CsBaLi3CdSBr6 (C2/m, No. 12) | ML-r2SCAN+SOC | magnitude of the conduction-band spin splitting: 0.0 meV